Machine-learning estimates, not calculations

Compound; Method; Remark; Ideal work of separation [J m⁻²]
trigonal ThCu2P2(10-11) on hexagonal GaN(11-20); ML-r2SCAN+rVV10; -; 1.4
cubic HfC(100) on cubic KHgF3(100); ML-r2SCAN+rVV10; this method failed a lab check: work of separation; 2.43
cubic PaIr3(100) on orthorhombic CaNb2O4(100); ML-r2SCAN+rVV10; this method failed a lab check: work of separation; 2.42
W(110) [Pm-3n] on TaN(10-10) [P-6m2]; ML-r2SCAN+rVV10; -; 3.95
cubic Au(110) on orthorhombic BiF3(101); ML-r2SCAN+rVV10; this method failed a lab check: work of separation; 0.49
tetragonal V5Si3(100) on tetragonal BaNb4O6(001); ML-r2SCAN+rVV10; -; 2.42
hexagonal ThIr5(0001) on tetragonal V3S(101); ML-r2SCAN+rVV10; -; 5.11
cubic VIr3(110) on tetragonal Mo5Si3(101); ML-r2SCAN+rVV10; -; 4.95
tetragonal MgGeAs2(001) on cubic InAs(100); ML-r2SCAN+rVV10; -; 2.8
trigonal Co2AlSi2(11-20) on cubic V3Sn(100); ML-r2SCAN+rVV10; -; 3.49
rhombohedral Sb2Te2Se(0001) on rhombohedral CsICl2(01-12); ML-r2SCAN+rVV10; -; 0.16
Fm-3m ZrB12(100) on P2/c GdTaO4(001); ML-r2SCAN+rVV10; this method failed a lab check: work of separation; 2.05
tetragonal CrO2(110) on trigonal SrMg2N2(0001); ML-r2SCAN+rVV10; this method failed a lab check: work of separation; 1.98
W(111) [Im-3m] on cubic LaPd3(111); ML-r2SCAN+rVV10; -; 3.31
cubic Cs2PbCl6(110) on cubic ZrCoBi(110); ML-r2SCAN+rVV10; -; 1.86
cubic HoTl(110) on cubic SrPd2(100); ML-r2SCAN+rVV10; -; 2.49
Pt(001)/Li2SiO3(100); ML-r2SCAN+rVV10; this method failed a lab check: a work of adhesion's change between two substrates; 0.63
tetragonal PdHg(111) on tetragonal CuInTe2(110); ML-r2SCAN+rVV10; this method failed a lab check: work of separation; 1.35
hexagonal Nd(0001) on orthorhombic Ag3Sn(001); ML-r2SCAN+rVV10; -; 2.18
Sr(111)/polar orthorhombic hafnia-type ZrO2(110); ML-r2SCAN+rVV10; this method failed a lab check: a work of adhesion's change between two substrates; 1.35
cubic LiGa(100) on hexagonal V2AlC(0001); ML-r2SCAN+rVV10; -; 2.85
hexagonal Ru2B3(10-12) on monoclinic MoO2(010); ML-r2SCAN+rVV10; -; 2.35
tetragonal BaTiO3(100) on tetragonal MgSb2O6(100); ML-r2SCAN+rVV10; -; 0.82
cubic TiRe(100) on tetragonal Ta4N5(100); ML-r2SCAN+rVV10; -; 4.55
cubic FeNi3(110) on orthorhombic ThSe2(101); ML-r2SCAN+rVV10; this method failed a lab check: work of separation; 2.16
orthorhombic CuTe(001) on hexagonal GaN(0001)B; ML-r2SCAN+rVV10; this method failed a lab check: work of separation; 0.6
orthorhombic Ag3Sn(001) on cubic V(110); ML-r2SCAN+rVV10; -; 3.15
orthorhombic MoGe2(001) on cubic TiRu(110); ML-r2SCAN+rVV10; -; 3.83
P63/mmc V2AlC(0001) on Pm-3m HfIr3(111); ML-r2SCAN+rVV10; -; 6.75
orthorhombic SrNbO3(100) on cubic Pt(110); ML-r2SCAN+rVV10; -; 4.05
orthorhombic NdRhO3(011) on tetragonal ZnF2(101); ML-r2SCAN+rVV10; -; 1.48
cubic Co2FeGa(111) on orthorhombic Sr2Ge(100); ML-r2SCAN+rVV10; this method failed a lab check: work of separation; 2.06